Estimates for ideal, clean interfaces

ML-predicted r²SCAN+rVV10 gives a LuPd (100)/PbSe (110) junction (remark: this method failed a lab check: work of separation) a work of separation of 2.17 J/m².
ML-predicted r²SCAN+rVV10 gives Fm-3m KBr(100) on Cmcm Gd3NbO7(010) a work of separation of 0.52 J/m².
ML-predicted r²SCAN+rVV10 predicts that C2/m AlNbO4(20-1) on Cmc21 Zn2PN3(100) has a work of separation of 1.01 J/m².
ML-predicted r²SCAN+rVV10 gives a MnF₂ (100)/KAuO₂ (010) junction a work of separation of 0.25 J/m².
ML-predicted r²SCAN+rVV10 gives a ScSi (001)/tetragonal GeO₂ (100) junction (remark: this method failed a lab check: work of separation) a work of separation of 1.9 J/m².
ML-predicted r²SCAN+rVV10 gives a Hf₅Te₄ (110)/tetragonal YSi₂ (001) junction a work of separation of 1.15 J/m².
ML-predicted r²SCAN+rVV10 gives an Au (110)/LiZnN (110) junction (remark: this method failed a lab check: work of separation) a work of separation of 1.71 J/m².
ML-predicted r²SCAN+rVV10 gives a hexagonal BN (0001)/Ca₃SiO (110) junction a work of separation of 0.4 J/m².
ML-predicted r²SCAN+rVV10 gives a BaGeF₆ (01-12)/AlGaAs₂ (100) [zincblende (110)] junction a work of separation of 0.6 J/m².
ML-predicted r²SCAN+rVV10 predicts that a LaCd (110)/Ta (100) junction has a work of separation of 2.76 J/m².
ML-predicted r²SCAN+rVV10 predicts that an Er (0001)/MgCl₂ (0001) junction (remark: this method failed a lab check: work of separation) has a work of separation of 0.42 J/m².
ML-predicted r²SCAN+rVV10 gives an Ir (100)/Ta₄N₅ (100) junction a work of separation of 4.28 J/m².
ML-predicted r²SCAN+rVV10 gives CuPd(110) on LiAlO2(100) (γ-LiAlO2 structure) (remark: this method failed a lab check: a work of adhesion's change between two substrates) a work of separation of 0.76 J/m².
ML-predicted r²SCAN+rVV10 gives a Ni₃C (11-23)/Co₂MnSi (211) junction a work of separation of 4.09 J/m².
ML-predicted r²SCAN+rVV10 gives a BP (110)/SiC₂N₄ (100) junction a work of separation of 1.02 J/m².
ML-predicted r²SCAN+rVV10 gives a Sr₃BiN (110)/BaZrO₃ (110) junction a work of separation of 0.68 J/m².